Machine-learning estimates, not calculations

LaH<sub>2</sub> (111) [Fm-3m] with a Co<sub>2</sub>MnGa (110) [Fm-3m] overlayer
functional: surrogate r²SCAN+rVV10
work of separation W<sub>sep</sub>: 2.19 J/m^2

Pb (001) on HfC (001)
functional: surrogate r²SCAN+rVV10
remark: this method has passed no lab check, and failed one on pairs that react
work of separation W<sub>sep</sub>: 1.05 J/m^2

Ti<sub>2</sub>GaN (0001) [P6<sub>3</sub>/mmc] with a NbIr (100) [P4/mmm] overlayer
functional: surrogate r²SCAN+rVV10
work of separation W<sub>sep</sub>: 5.69 J/m^2

Sn (110) [I4<sub>1</sub>/amd] with a Ti<sub>2</sub>O<sub>3</sub> (11-20) [R-3c] overlayer
functional: surrogate r²SCAN+rVV10
work of separation W<sub>sep</sub>: 0.84 J/m^2